Estimated by a model fitted to DFT

At the ML-HSE06 level, the Y_Hf-V_Hf complex in monoclinic HfO2 shows a binding energy (positive if they attract) (Y_Hf(-1) + v_Hf(0) → Y_Hf–v_Hf(-1)) of 0.32 eV.